Estimated by a model fitted to DFT

PtSb(10-11)/FeCo(110)
functional: estimated r2SCAN+rVV10
work of separation: 2.87 J/m2